{"formula": "HfPu7Se14S2", "sg": "P-6m2", "case": "temperature: 300 K", "xc": "ML-r2SCAN+rVV10", "four-phonon percentage of the total scattering rate of heat-carrying phonons": 6.2}
{"formula": "Hf2NiP2Se2O14", "sg": "C2", "case": "at 300 K", "xc": "ML-r2SCAN+U", "four-phonon percentage of the total scattering rate of heat-carrying phonons": 32.2}
{"formula": "Mn4Li8Ba3O13", "sg": "P-1", "case": "temperature: 300 K", "xc": "ML-r2SCAN+U", "four-phonon percentage of the total scattering rate of heat-carrying phonons": 7.7}
{"formula": "Cu3Ta4Ca2O2F26", "sg": "P2_1/c", "case": "temperature: 300 K", "xc": "ML-DFT (r2SCAN)", "four-phonon percentage of the total scattering rate of heat-carrying phonons": 22.7}
{"formula": "Be2Te3Ir6S2O23", "sg": "C2/c", "case": "at 300 K", "xc": "ML-DFT (r2SCAN)", "four-phonon percentage of the total scattering rate of heat-carrying phonons": 5.9}
{"formula": "CdZnGe2Sb4", "sg": "I-4", "case": "at 300 K", "xc": "ML-r2SCAN+rVV10", "four-phonon percentage of the total scattering rate of heat-carrying phonons": 16.3}
{"formula": "MnPtNd2O6", "sg": "P2_1/c", "case": "temperature: 300 K", "xc": "ML-r2SCAN+U", "four-phonon percentage of the total scattering rate of heat-carrying phonons": 5.78}
{"formula": "double perovskite BiLuSr2O6", "case": "temperature: 300 K", "xc": "ML-DFT (r2SCAN)", "four-phonon percentage of the total scattering rate of heat-carrying phonons": 9.5}